Values estimated by a neural network for possibly hypothetical materials (not simulated directly).

We ran ML-r2SCAN+rVV10 on the (2-1-11) surface of LiPaUO6 (space group P3_112, no. 151) and found that its ionization energy is 6.83 eV. When the (110) surface of Mg2Si3Se7S (space group P2_13, no. 198) is calculated with ML-r2SCAN+rVV10, the ionization energy is 5.89 eV. When the (011) surface of MgPdF6 (space group C2/c, no. 15) is calculated with ML-r²SCAN, the ionization energy is 9.33 eV. We ran ML-r2SCAN+rVV10 on the (31-1) surface of SeBrCl3 (space group Cc, no. 9) and found that its ionization energy is 6.99 eV. We ran ML-r²SCAN on the (010) surface of Na2Zn3InGaAs6 (space group Ama2, no. 40) and found that its ionization energy is 4.05 eV. We ran ML-r2SCAN+rVV10 on the (110) surface of Si2BC2P (space group Cmc21) and found that its ionization energy is 5.55 eV. When the (10-11) surface of Al4TiO8 (space group R-3m) is calculated with ML-r²SCAN, the ionization energy is 7.61 eV. We ran ML-r²SCAN on the (110) surface of Pb2B2O7 (space group Fd-3m) and found that its ionization energy is 6.82 eV. We ran ML-r²SCAN on the (211) surface of Hf5Zn3Cd2F30 (space group Ima2, no. 46) and found that its ionization energy is 8.96 eV. When the (10-11) surface of K2Sr2Br3Cl3 (space group R-3) is calculated with ML-r²SCAN, the ionization energy is 6.66 eV. We ran ML-r²SCAN on the (114) surface of ReAlSi (space group P-4m2, no. 115) and found that its ionization energy is 4.51 eV. When the (001) surface of Ba2SiS8O28 (space group P21/c) is calculated with ML-r²SCAN, the ionization energy is 8.72 eV. We ran ML-r2SCAN+rVV10 on the (101) surface of BaSeS2 (space group P-421m) and found that its ionization energy is 4.71 eV. When the (001) surface of AtSbSe3 (space group P2/m, no. 10) is calculated with ML-r2SCAN+rVV10, the ionization energy is 5.51 eV. We ran ML-r2SCAN+rVV10 on the (10-10) surface of Zn2InAlS5 (space group P3m1) and found that its ionization energy is 6.07 eV. When the (010) surface of MgSbTe (space group Pca2_1, no. 29) is calculated with ML-r2SCAN+rVV10, the ionization energy is 5.00 eV. When the (100) surface of KSmP2S7 (space group P2_1/c, no. 14) is calculated with ML-r2SCAN+U (remark: 4f levels left out), the ionization energy is 5.78 eV. When the (121) surface of orthorhombic gadolinium indate is calculated with ML-r²SCAN, the ionization energy is 6.18 eV. We ran ML-r²SCAN on the (100) surface of diindium tritelluride (In2Te3) (space group Pnma, no. 62) and found that its ionization energy is 5.41 eV. We ran ML-r²SCAN on the (100) surface of sodium tetrathiotantalate (Na3TaS4) (space group P-43m, no. 215) and found that its ionization energy is 5.12 eV. When the (10-17) surface of diphosphorus triselenide (P2Se3) (space group R-3m, no. 166) is calculated with ML-r2SCAN+D4, the ionization energy is 5.11 eV. We ran ML-r2SCAN+U on the (021) surface of beta-magnesium sulphate and found that its ionization energy is 8.20 eV. When the (001) surface of Mg2P2Se6 (space group C2/m) is calculated with ML-r2SCAN+rVV10, the ionization energy is 6.31 eV. When the (110) surface of K2HfO3 (space group Cmcm, no. 63) is calculated with ML-r2SCAN+rVV10, the ionization energy is 3.67 eV. When the (001) surface of magnesium gallium oxide (MgGa2O4) (space group Pnma, no. 62) is calculated with ML-r²SCAN, the ionization energy is 6.86 eV. We ran ML-r²SCAN on the (101) surface of CdMg2MoN4 (space group P1) and found that its ionization energy is 4.55 eV. We ran ML-r²SCAN on the (0001) surface of Ba3FeTa2O9 (space group P-3m1, no. 164) and found that its ionization energy is 2.28 eV. When the (010) surface of K4V3BiO9 (space group Cmce, no. 64) is calculated with ML-r²SCAN, the ionization energy is 2.19 eV. We ran ML-r²SCAN on the (0001) surface of Ca2Bi2S5 (space group P-3m1, no. 164) and found that its ionization energy is 6.78 eV. We ran ML-r2SCAN+U+rVV10 on the (203) surface of Ba2Fe2O5 (space group P4/mmm) and found that its ionization energy is 4.09 eV. When the (010) surface of Cs4CI3 (space group Cmmm, no. 65) is calculated with ML-r2SCAN+D4, the ionization energy is 3.92 eV. We ran ML-r²SCAN on the (100) surface of SrRh2SnO6 (space group Cmcm) and found that its ionization energy is 2.90 eV.